Surrogate-model predictions

- body-centered cubic V(110) grown on face-centered cubic Al(110): ML-predicted r²SCAN+rVV10 work of separation (WoS) 3.54 J/m^2
- trigonal Ag<sub>2</sub>F(10-10) grown on monoclinic Ni<sub>3</sub>Sn<sub>4</sub>(001): ML-predicted r²SCAN+rVV10 work of separation (WoS) 1.68 J/m^2
- tetragonal Tb<sub>2</sub>O<sub>2</sub>Te(101) grown on orthorhombic Bi<sub>2</sub>O<sub>2</sub>S(110): ML-predicted r²SCAN+rVV10 work of separation (WoS) 1.4 J/m^2
- hexagonal NiAs(10-11) grown on hexagonal Ti<sub>2</sub>InN(10-10): ML-predicted r²SCAN+rVV10 work of separation (WoS) 2.05 J/m^2
- B3 AlSb(100) grown on orthorhombic Ag<sub>2</sub>SeO<sub>4</sub>(011): ML-predicted r²SCAN+rVV10 work of separation (WoS) 1.57 J/m^2
- cubic LaRu<sub>2</sub>(100) grown on C49 ZrSi<sub>2</sub>(010): ML-predicted r²SCAN+rVV10 work of separation (WoS) 4.53 J/m^2
- Fm-3m ScSe(100) on Pm-3n Mo3Si(100): ML-predicted r²SCAN+rVV10 work of separation (WoS) 2.07 J/m^2
- cubic TiN(100) grown on hexagonal TaB<sub>2</sub>(0001): ML-predicted r²SCAN+rVV10 work of separation (WoS) 2.84 J/m^2
- tetragonal Ta<sub>3</sub>B<sub>2</sub>(100) grown on tetragonal RbN<sub>3</sub>(100): ML-predicted r²SCAN+rVV10 (remark: this method failed a lab check: work of separation) work of separation (WoS) 1.24 J/m^2
- cubic YIr<sub>2</sub>(100) grown on CaCu5-type YCo<sub>5</sub>(10-10): ML-predicted r²SCAN+rVV10 work of separation (WoS) 4.02 J/m^2
- Mo(110) on Si3N4(0001) (α-silicon nitride structure): ML-predicted r²SCAN+rVV10 (remark: this method failed its lab check) interfacial cleavage energy 3.07 J/m^2
- B2 LiTl(110) grown on tetragonal Mo<sub>5</sub>Si<sub>3</sub>(110): ML-predicted r²SCAN+rVV10 work of separation (WoS) 2.15 J/m^2
- Mn5Si3-type Ti<sub>5</sub>Si<sub>3</sub>(10-10) grown on tetragonal BiOF(001): ML-predicted r²SCAN+rVV10 (remark: this method failed a lab check: work of separation) work of separation (WoS) 2.54 J/m^2
- body-centered cubic Ta(110) grown on monoclinic NbAs<sub>2</sub>(20-1): ML-predicted r²SCAN+rVV10 work of separation (WoS) 4.69 J/m^2
- I-4 Zr3Te(101) on P6/mmm YGa2(10-11): ML-predicted r²SCAN+rVV10 work of separation (WoS) 2.29 J/m^2
- cubic V<sub>3</sub>Sb(100) grown on tetragonal CoPt(100): ML-predicted r²SCAN+rVV10 work of separation (WoS) 4.47 J/m^2
- P2/c ScNbO4(010) on F-43m BeS(100): ML-predicted r²SCAN+rVV10 work of separation (WoS) 1.93 J/m^2
- P63/mmc Ti2GaC(0001) on Im-3m V(100): ML-predicted r²SCAN+rVV10 work of separation (WoS) 3.95 J/m^2
- Fm-3m BaTe(100) on Fm-3m AgCl(100): ML-predicted r²SCAN+rVV10 work of separation (WoS) 0.68 J/m^2
- Fd-3m YPt2(111) on R-3m Bi(01-12): ML-predicted r²SCAN+rVV10 work of separation (WoS) 2.06 J/m^2
- cubic Fe<sub>4</sub>N(100) grown on α-B<sub>6</sub>O(0001): ML-predicted r²SCAN+rVV10 (remark: this method failed a lab check: work of separation) work of separation (WoS) 4.03 J/m^2
- orthorhombic BaPd(010) grown on orthorhombic ScSi(010): ML-predicted r²SCAN+rVV10 work of separation (WoS) 0.97 J/m^2
- CrSi2-type NbGe<sub>2</sub>(0001) grown on tetragonal Hf<sub>3</sub>Si<sub>2</sub>(100): ML-predicted r²SCAN+rVV10 work of separation (WoS) 3.27 J/m^2
- Pca21 ZrO2(210) on Pca21 HfO2(210): ML-predicted r²SCAN+rVV10 work of separation (WoS) 2.37 J/m^2
- P42/mnm V8N(100) on I41/amd ThCl4(001): ML-predicted r²SCAN+rVV10 (remark: this method failed a lab check: work of separation) work of separation (WoS) 1.28 J/m^2
- tetragonal MoO<sub>2</sub>(001) grown on tetragonal ZnF<sub>2</sub>(100): ML-predicted r²SCAN+rVV10 (remark: this method failed a lab check: work of separation) work of separation (WoS) 1.21 J/m^2
- orthorhombic RuB<sub>2</sub>(100) grown on face-centered cubic Pt(110): ML-predicted r²SCAN+rVV10 work of separation (WoS) 4.73 J/m^2
- tetragonal Ti<sub>4</sub>O<sub>5</sub>(101) grown on cubic CaO(100): ML-predicted r²SCAN+rVV10 (remark: this method failed a lab check: work of separation) work of separation (WoS) 1.23 J/m^2
- tetragonal Sn(110) grown on monoclinic CaGa<sub>4</sub>O<sub>7</sub>(100): ML-predicted r²SCAN+rVV10 (remark: this method failed a lab check: work of separation) work of separation (WoS) 1.13 J/m^2
- orthorhombic LaYO<sub>3</sub>(100) grown on orthorhombic Sr<sub>2</sub>SnS<sub>4</sub>(100): ML-predicted r²SCAN+rVV10 work of separation (WoS) 0.88 J/m^2
- trigonal MgBe<sub>2</sub>N<sub>2</sub>(0001) grown on orthorhombic Sr<sub>2</sub>SnS<sub>4</sub>(100): ML-predicted r²SCAN+rVV10 work of separation (WoS) 0.35 J/m^2
- R-3c Ni3C(11-23) on Pmmn TaNi3(010): ML-predicted r²SCAN+rVV10 work of separation (WoS) 4.45 J/m^2